To the reader: each result here is what a machine-learned model estimates the named functional would give, not a calculation or measurement. Some random noise has been added.

Using ML-estimated r²SCAN+rVV10, we find that the relaxed interfacial work of separation for an overlayer of Ag(001) on quartz-structured SiO₂(0001) with 8.8e14 atoms/cm² of sulfur at the buried interface (remark: this method failed a lab check: a work of adhesion's change between two substrates) is 0.14 J/m².
The interfacial segregation energy obtained with ML-estimated DFT (r2SCAN) for the carbon interstitial at the interface of TiSb (relaxed from COD 1531830) on SiGe(001) (remark: an idealized interface) is about -3.5 eV.
For the Al(111)/SrF₂(110) stack with 0.82 ML of nitrogen between the layers (remark: this method failed a lab check: a work of adhesion's change between two substrates), the ML-estimated r²SCAN+rVV10 work of separation (relaxed separated slabs minus the joined interface, per unit area, with the impurity on its preferred side) is 0.4 J/m².
The entry for Co on Y's site next to interstitial Au in cubic Y2O3 (Ia-3) records the ML-estimated hybrid DFT (HSE06) binding energy (positive if they attract) (between neutral defects) as 2.27 eV.
The predicted dopant segregation energy (best interface site relative to the semiconductor interior, negative if the interface is preferred) for one zirconium atom in an interstitial position where amorphous ErLaO₃ meets Si(001) (remark: an idealized interface; a learned potential made the glass), using ML-estimated DFT (r2SCAN), is -5.3 eV.
The ML-estimated DFT (r2SCAN) result for the separation energy per unit area (after relaxation, impurity kept on the side that minimizes the energy) of the Nb(110)/NbO(110) junction incorporating 3.0 carbon atoms per square nanometre (remark: not checked against measurements) is 3.2 J/m².
We consider vanadium replacing Al paired with an Au interstitial in 2H-AlN, for which the ML-estimated hybrid DFT (HSE06) complex binding energy (neutral pair from neutral constituents, energy released on pairing) is 3.4 eV.
This section concerns a Ni–S defect pair (Ni_i–S_i) in germanium, whose binding energy (positive if they attract) (between neutral defects) in ML-estimated hybrid DFT (HSE06) is about 1.4 eV.
Checked the ML-estimated DFT (r2SCAN) segregation energy (minimum dopant energy over interface sites minus its energy within the semiconductor) for the TiIr/Si(110) heterointerface hosting nitrogen substituting for Si (remark: an idealized interface) and got -2.1 eV.
Method: ML-estimated DFT (r2SCAN); property: bulk-to-interface segregation energy; structure: the Cu_i defect sitting between the TaN film and the SiGe(110) surface (remark: an idealized interface); value: -1.8 eV.
